Machine-learning estimates, not calculations

| crystal | space group | case | functional | remark | result |
|---|---|---|---|---|---|
| m-ZrO2 | - | complex of a substitutional B impurity at the Zr site and a substitutional C impurity at the O site | ML-DFT-HSE06 | - | binding energy of the complex (> 0 is attractive) for (B(Zr)–C(O))[3+] formed from B(Zr)[-] + C(O)[4+] 4.28 eV |
| β-SiC | - | complex of a substitutional Al impurity at the Si site and a substitutional Cl impurity at the C site | ML-DFT-HSE06 | - | binding energy of the complex (> 0 is attractive) for neutral pair from neutral constituents 3.36 eV |
| BN | F-43m | Ge on B's site next to Sr on B's site | estimated DFT-HSE06 | - | binding energy of the complex (> 0 is attractive) for (Ge(B)–Sr(B))[+] formed from Ge(B)[+] + Sr(B)[0] 0.24 eV |
| In2O3 | Ia-3 | Nb migration by the vacancy mechanism, bixbyite, on In's site, paired with a vacancy of In, charge -3 | surrogate DFT-r2SCAN | - | migration barrier 2.8 eV |
| ZnTe | F-43m | Sn migration by the interstitial mechanism, zinc-blende, charge +1 | surrogate DFT-r2SCAN | - | migration barrier 0.88 eV |
| monoclinic HfO2 | - | complex of a substitutional Si impurity at the O site and N in an interstitial position | ML-predicted DFT-HSE06 | - | binding energy of the complex (> 0 is attractive) for (Si(O)–N(i))[3+] formed from Si(O)[4+] + N(i)[-] 3.99 eV |
| C54 TiSi2 | - | Si-vacancy-assisted migration of Si-site Nb | ML-DFT-r2SCAN | - | migration barrier 1.79 eV |
| wurtzite AlN | P63mc | Mg on Al's site next to interstitial Cl | estimated DFT-HSE06 | - | binding energy of the complex (> 0 is attractive) for (Mg(Al)–Cl(i))[-] formed from Mg(Al)[-] + Cl(i)[0] 0.55 eV |
| zinc-blende GaAs | - | complex of a substitutional Se impurity at the As site and a substitutional Ti impurity at the Ga site | ML-DFT-HSE06 | - | binding energy of the complex (> 0 is attractive) for neutral pair from neutral constituents 0.18 eV |
| CdTe | F-43m | P migration by the interstitial mechanism, zinc-blende, charge -1 | ML-estimated DFT-HSE06 | - | migration barrier 0.78 eV |
| ZrSiO4 | I41/amd | complex of a substitutional Cl impurity at the O site and a substitutional Zn impurity at the Zr site | estimated DFT-HSE06 | - | binding energy of the complex (> 0 is attractive) for (Cl(O)–Zn(Zr))[0] formed from Cl(O)[+] + Zn(Zr)[-] 1.63 eV |
| InGaZnO4 | P2/m | complex of a substitutional Zr impurity at the Zn site and an In vacancy defect, modeled as an ordered alloy | estimated DFT-HSE06 | - | binding energy of the complex (> 0 is attractive) for neutral pair from neutral constituents 4.88 eV |
| diamond cubic Si | - | complex of a vacancy and Cu in an interstitial position | ML-estimated DFT-HSE06 | - | binding energy of the complex (> 0 is attractive) for (Vac(Si)–Cu(i))[-] formed from Vac(Si)[2-] + Cu(i)[+] 2.03 eV |
| zinc-blende InP | - | Pt interstitial migration, q = 0 | ML-estimated DFT-r2SCAN | - | migration barrier 0.75 eV |
| hexagonal La2O3 | - | complex of a substitutional F impurity at the O site and a substitutional Mg impurity at the La site | ML-DFT-HSE06 | - | binding energy of the complex (> 0 is attractive) for (F(O)–Mg(La))[0] formed from F(O)[+] + Mg(La)[-] 0.42 eV |
| HfZrO4 | Pc | Mg on Zr's site next to W on Hf's site, an ordered alloy | ML-estimated DFT-HSE06 | shallow levels aren't counted | E(6-/5-) - E_VBM 5.56 eV |